Surrogate-model predictions

surrogate r2SCAN+rVV10 run on Al(001) on Li2O(111) (antifluorite structure) (remark: this method failed a lab check: a work of adhesion's change between two substrates) finished: work of separation = 0.45 J/m²
surrogate r2SCAN+rVV10 run on RuAl(111) with a ZrIr₃(111) overlayer finished: work of separation = 4.55 J/m²
surrogate r2SCAN+rVV10 run on Cu₂S(100) with a NbIr(110) overlayer (remark: this method failed a lab check: work of separation) finished: work of separation = 2.23 J/m²
surrogate r2SCAN+rVV10 run on SiC₂N₄(111) with a Be₂C(111) overlayer finished: work of separation = 1.24 J/m²
surrogate r2SCAN+rVV10 run on SrMg₂Sb₂(0001) with an AgInS₂(110) overlayer finished: work of separation = 0.9 J/m²
surrogate r2SCAN+rVV10 run on Pnma HfSi(001) on R-3m RbErO2(10-14) (remark: this method failed a lab check: work of separation) finished: work of separation = 1.37 J/m²
surrogate r2SCAN+rVV10 run on hexagonal Co(10-11) with an Ag(111) overlayer finished: work of separation = 2.59 J/m²
surrogate r2SCAN+rVV10 run on TaSb₂(001) with a HoHg(111) overlayer finished: work of separation = 2.73 J/m²
surrogate r2SCAN+rVV10 run on V₆Si₅(011) with a Ni₂Si(101) overlayer finished: work of separation = 3.93 J/m²
surrogate r2SCAN+rVV10 run on LiC(011) with a TmAu(110) overlayer (remark: this method failed a lab check: work of separation) finished: work of separation = 1.03 J/m²
surrogate r2SCAN+rVV10 run on PrMg(100) with a Ti₃AlN(110) overlayer finished: work of separation = 2.82 J/m²
surrogate r2SCAN+rVV10 run on HfB₂(10-11) with a PtSn₂(110) overlayer finished: work of separation = 2.17 J/m²
surrogate r2SCAN+rVV10 run on SrZn₂P₂(10-11) with a hexagonal NbN(10-12) overlayer (remark: this method failed a lab check: work of separation) finished: work of separation = 1.74 J/m²
surrogate r2SCAN+rVV10 run on LaN(100) with a Si(111) overlayer finished: work of separation = 1.59 J/m²
surrogate r2SCAN+rVV10 run on WSe₂(0001) with a TaAs₂(10-1) overlayer (remark: this method failed a lab check: work of separation) finished: work of separation = 0.3 J/m²
surrogate r2SCAN+rVV10 run on SrPd₅(10-10) with an AlTi₄N₃(0001) overlayer finished: work of separation = 5 J/m²